Every entry in this file is a machine-learned estimate of what the listed functional would return, not a calculated or measured result. Some random noise has been added.

Property: binding energy (positive if they attract) (between neutral defects); system: a vacant Ti site complexed with a Cu-for-Ti substitution in anatase TiO2 (I4_1/amd); estimated hybrid DFT (HSE06) value: -0.23 eV.
The estimated hybrid DFT (HSE06) prediction for the binding energy (positive if they attract) (between neutral defects) of the complex formed by a H interstitial and a Li interstitial (H$_\text{i}$–Li$_\text{i}$) in CdTe is about 0.6 eV.
If you need the E_b (neutral pair from neutral constituents, positive if bound) for Si on Te's site next to interstitial H in zinc-blende CdTe (F-43m), estimated hybrid DFT (HSE06) gives about 2.47 eV.
In the estimated hybrid DFT (HSE06) description of a cadmium–oxygen defect pair (Cd(Sc)–Oᵢ) in cubic Sc₂O₃, the binding energy Eb for neutral pair from neutral constituents (energy cost of separating the pair) is about 0.5 eV.
For the binding energy Eb for neutral pair from neutral constituents (positive if bound) for a vacancy of Al next to La on Al's site in zinc-blende AlAs (F-43m), the estimated hybrid DFT (HSE06) value is 1.60 eV.
For the E_b (positive if bound) for neutral defects for the vacancy–P complex (V_Si–P_Hf) in zircon-type HfSiO4, the estimated hybrid DFT (HSE06) value is about 6.3 eV.
The estimated hybrid DFT (HSE06) data give the binding energy (neutral pair from neutral constituents, energy cost of separating the pair) for the Br_{O}–Cl_{O} complex in MgO (magnesium monoxide) as -0.3 eV.
For the binding energy (positive if they attract) (between neutral defects) of the B_Sn–V_Sn complex in α-tin monoxide, estimated hybrid DFT (HSE06) yields -0.3 eV.
The neutral-pair binding energy obtained with estimated hybrid DFT (HSE06) for a defect pair in 1L MoSe₂ with Cd on the Mo sublattice next to an extra Pt atom on the monolayer is about 2.56 eV.
Estimated hybrid DFT (HSE06) | interstitial vanadium paired with chlorine incorporated on the arsenic sublattice in B3 AlAs | pairing energy (> 0 is attractive) for neutral pair from neutral constituents | 0.50 eV
For a Sn_Al-C_O pair in θ-Al2O3, the estimated hybrid DFT (HSE06) E_b (neutral defects, positive means attraction) is about 3.09 eV.
Estimated hybrid DFT (HSE06) | the tin–tantalum complex (Sn_Hf–Ta_i) in hafnon (hafnium silicate) | pair binding energy (positive = bound) for neutral pair from neutral constituents | 2.3 eV
Going by estimated hybrid DFT (HSE06), the binding energy (positive if they attract) (between neutral defects) for the Au_i-Sc_i complex in alpha-quartz SiO2 (P3221) should be 3.5 eV.
For a vanadium dopant on a calcium site adjacent to zinc in an interstitial position in fluorite CaF2, estimated hybrid DFT (HSE06) gives the binding energy E_b for neutral defects (> 0 is attractive) as 1.25 eV.
For a system consisting of the nearest-neighbour pair of As occupying one W site and F at a site normally held by Se in 1L WSe₂, the estimated hybrid DFT (HSE06) pair binding energy (neutral charge states, negative if unbound) is 2.15 eV.
Estimated hybrid DFT (HSE06) | the Co$_{\mathrm{Ge}}$–Nb$_{\mathrm{i}}$ center in α-quartz germanium dioxide | binding energy (positive if they attract) (between neutral defects) | 6.53 eV
For the Sn_Hf–Va_O center in monoclinic HfO2 (P21/c), the binding energy (positive if they attract) (between neutral defects) at the estimated hybrid DFT (HSE06) level of theory is 0.2 eV.
